Compound & Functional & Work of separation without relaxation [J/m2] \\
\hline
1L-PtSe$_{2}$ supported on WSi$_{2}$(110) & ML-r2SCAN+rVV10 & 1.24 \\
monolayer GaSe on Fe(110) & ML-r2SCAN+rVV10 & 1.07 \\
1L-arsenene supported on CuZn(110) & ML-r2SCAN+rVV10 & 0.86 \\
1L-GaTe supported on NbN(100) & ML-r2SCAN+rVV10 & 0.86 \\
1L-ZrS$_{2}$ supported on Cr(110) & ML-r2SCAN+rVV10 & 2.90 \\
1L-GeS supported on Ir(111) & ML-r2SCAN+rVV10 & 2.16 \\
1L-BiOBr supported on Cu(110) & ML-r2SCAN+rVV10 & 0.55 \\
monolayer MoTe2 on Au(110) & ML-r2SCAN+rVV10 & 0.91 \\
1L-Bi$_{2}$Te$_{3}$ supported on TaC(100) & ML-r2SCAN+rVV10 & 0.67 \\
monolayer SnSe2 on Ir(111) & ML-r2SCAN+rVV10 & 2.80 \\
monolayer PtSe2 on Ti(0001) & ML-r2SCAN+rVV10 & 3.93 \\
1L-MoSSe (S side down) supported on TaC(100) & ML-r2SCAN+rVV10 & 0.82 \\
1L-SnS supported on Ga(010) & ML-r2SCAN+rVV10 & 0.96 \\
1L-SnS$_{2}$ supported on Co(10$\bar{1}$0) & ML-r2SCAN+rVV10 & 5.77 \\
monolayer h-BN on ZrC(100) & ML-r2SCAN+rVV10 & 0.36 \\
1L-h-BN supported on TiS$_{2}$ & ML-r2SCAN+rVV10 & 0.27 \\
1L-h-BN supported on NbSe$_{2}$ & ML-r2SCAN+rVV10 & 0.27 \\
1L-MoTe$_{2}$ supported on Bi(0001) & ML-r2SCAN+rVV10 & 0.30 \\
1L-WSi$_{2}$N$_{4}$ supported on Au(110) & ML-r2SCAN+rVV10 & 0.51 \\
1L-SnSe$_{2}$ supported on TaSe$_{2}$ & ML-r2SCAN+rVV10 & 0.24 \\
monolayer PbI2 on Re(0001) & ML-r2SCAN+rVV10 & 0.68 \\
1L-HfS$_{2}$ supported on TiSe$_{2}$ & ML-r2SCAN+rVV10 & 0.26 \\
1L-WSSe (Se side down) supported on Ti$_{2}$CCl$_{2}$ & ML-r2SCAN+rVV10 & 0.29 \\
1L-TiS$_{3}$ supported on Al(100) & ML-r2SCAN+rVV10 & 2.41 \\